Surrogate-model predictions

crystal & method & remark & ideal work of separation [J/m²] \\
\hline
F-43m gallium antimonide (111)B/P-3m1 Ag2BaS2(0001) interface & ML-r²SCAN+rVV10 & - & 0.96 \\
Re(0001) on WSi2(101) (molybdenum disilicide structure) & ML-r²SCAN+rVV10 & this method has passed no lab check, and failed one on pairs that react & 4.52 \\
Im-3m tungsten(110)/P42/mnm germanium dioxide (100) interface & ML-r²SCAN+rVV10 & this method failed a lab check: work of separation & 2.97 \\
Fd-3m PrPt2(110)/Pm-3m TiRe(110) interface & ML-r²SCAN+rVV10 & - & 4.01 \\